(100)-oriented Ca2Sb2S5 surface [#14], from the bulk band edges
functional: ML-hybrid DFT (HSE06)
E_vac − E_VBM: 5.2 eV

Se4H14Cl12O2 [#14]
functional: ML-r²SCAN+rVV10
average electron effective mass: 4 m_e

Sb2Te2S (2L)
functional: ML-r²SCAN+rVV10
remark: this method failed a lab check
interfacial work of separation: 0.31 J/m2

Ba3SrZn8 [#156]
functional: ML-DFT (r2SCAN)
free-carrier plasma frequency: 3.3 eV

Ho6Fe4CoCu4Si10 [R-3m]
functional: ML-r²SCAN, quasi-harmonic to first order
average linear CTE at 300 K (r2SCAN): 11 10⁻⁶/K

Rb2TiB2O6 [#17]
functional: ML-DFT (r2SCAN)
predicted band gap: 3.7 eV

(151)-oriented MgAg3Al surface [#63]
functional: ML-RPBE
DFT (RPBE) adsorption energy for H*: 0.1 eV

largely disordered Sc3Ir on amorphous Al2O3 with 7 O/nm² between them
functional: ML-DFT (r2SCAN)
remark: a learned potential made the glass; this method failed a lab check
gate electrode EWF: 3.2 eV

La2InF [P4/nmm]
functional: ML-DFT (r2SCAN)
predicted band gap: 0.0 eV

NiCoV4O12 [C2], at 300 K
functional: ML-r²SCAN+U
monoisotopic lattice thermal conductivity: 2.4 W/mK

(0001)-oriented KPtTeO6 surface [#149]
functional: ML-DFT (r2SCAN)
specific surface energy: 0.4 J/m2

Si0.4375Ge0.5625/Si0.1875Ge0.8125 on Si0.75Ge0.25(001)
functional: ML-HSE06 + spin-orbit coupling
remark: this method failed a lab check
valence band lineup (Si0.4375Ge0.5625 measured from Si0.1875Ge0.8125): -0.3 eV

(110)-oriented Rb6TaNbTe8 surface [#115]
functional: ML-DFT (r2SCAN)
E_vac − E_VBM: 4.0 eV

Al2AsP [#115], As antisite on the P site, in the growth environment that most promotes this defect
functional: ML-r²SCAN with HSE06 band edges
remark: further charges may be stable
defect formation energy at mid-gap: 0.0 eV

(021)-oriented Er2Ni3B6 surface [#65]
functional: ML-DFT (r2SCAN)
work function φ: 4.0 eV

KTa0.25Sb0.75O3–K0.5Na0.5TaO3 heterointerface (substrate: PbZr0.25Sn0.75O3(001))
functional: an ML model of a dielectric-dependent hybrid + spin-orbit coupling
remark: this method failed a lab check
valence band lineup (KTa0.25Sb0.75O3 measured from K0.5Na0.5TaO3): -0.2 eV

Fe3Rh12Ga [#123]
functional: ML-DFT (r2SCAN)
free-carrier plasma frequency: 4.0 eV

Cr3Cu3P8S21 [#4]
functional: ML-r²SCAN+rVV10
modulus of elasticity in shear: 19 GPa

CeY2Ta3O12 [C2/c]
functional: ML-r²SCANh
enthalpy of formation: -3.6 eV atom⁻¹

HfNb2Pd6 [#119]
functional: ML-DFT (r2SCAN)
bulk modulus: 199 GPa

Sc41Ga4Ni18Au4 [#38]
functional: ML-DFT-PBEsol
modulus of elasticity in shear: 34 GPa

VRh3(110) deposited on cubic GaN(110)
functional: ML-r²SCAN+rVV10 with HSE06 band edges
remark: this method failed a lab check
Schottky barrier Φn: 1.0 eV

BaAg2Se2 [#141]
functional: ML-hybrid DFT (HSE06)
predicted band gap: 2.8 eV

InNb/amorphous HfSiO4 interface
functional: ML-DFT (r2SCAN)
remark: a learned potential made the glass
ideal work of separation with unrelaxed surfaces: 0.3 J/m2

(100)-oriented Mg2TiO4 surface [#227], from the bulk band edges
functional: ML-hybrid DFT (HSE06)
E_vac − E_VBM: 9.6 eV

TbZnPb [#160]
functional: ML-DFT (r2SCAN)
ρ(300 K): 38 μΩ cm

amorphous Sc-doped SiO2 (20 cation % Sc)
functional: ML-DFT (r2SCAN)
remark: a learned potential made the glass
ΔEf: -3.0 eV atom⁻¹

ZnCu(YF4)2 [#164]
functional: ML-DFT (r2SCAN)
predicted band gap: 0.1 eV

Fm-3m Rb2Te(111) on Cm InGa3N4(010) [wurtzite (11-20)]
functional: ML-r²SCAN+rVV10 with HSE06 band edges
valence band lineup (Rb2Te measured from InGa3N4): 0.4 eV

Nb2AlC on top of Ga2AsP(001)
functional: ML-DFT (r2SCAN)
interfacial energy: 0.4 J/m2

KLiIn2S4 [#121], 300 K
functional: ML-DFT (r2SCAN)
monoisotopic lattice thermal conductivity: 2.9 W/mK

Pb2Cr2O7 [P-1], Pb and Cr on each other's sites, charge: 0
functional: ML-DFT (r2SCAN)
defect formation energy E_form of a closely spaced antisite pair: 2.3 eV